Learned estimates of DFT results:

Crystal & Theory & Remark & Contact angle (CA) [°] \\
\hline
Sn-terminated CaSnO$_3$ (010) (orthorhombic perovskite structure) covered by Pb (111) & ML-r²SCAN+rVV10 & this method failed a lab check & 21 \\